# Learned estimates of DFT results for materials that may not exist (not calculations)

Compound; Space group; Method; Remark; Result
melt-quenched amorphous Hf0.38La0.32Zr0.3OxNy (N/(N+O) = 0.06); -; ML-r2SCAN; a learned potential made the glass; static dielectric constant 23.0
amorphous Sb22Si15Ge14Se49; -; ML-HSE06; a learned potential made the glass; predicted gap without tail states 1.86 eV
Mo2N on CdZnTe2(001); -; ML-r2SCAN; -; interface energy 1.05 J/m²
Ba impurity in Al at T = 750 K; -; ML-r2SCAN; -; free energy of segregation to grain boundaries -2.21 eV
RbErCdTe3; Cmcm, orthorhombic; ML-r2SCAN+rVV10; -; hole mass 0.46 m_e
CoSi(100) (P2_13)/MgGeP2(001) (I-42d); -; ML-r2SCAN+rVV10; this method failed a lab check; work of separation 2.06 J/m²
TaAsO4; Pc, monoclinic; ML-r2SCAN; without LO-TO splitting; highest zone-center phonon frequency 940 cm-1
Al2TeS2; I4_1md, tetragonal; ML-r2SCAN+rVV10; without LO-TO splitting; highest zone-center phonon frequency 497 cm-1